Approximate values from a learned model for known or invented materials:

ML-r2SCAN with HSE06's shift run on amorphous Sn53In24Si12Co11 oxide (remark: a learned potential made the glass; this method failed a lab check) finished: estimated Tauc bandgap Eg = 2.58 eV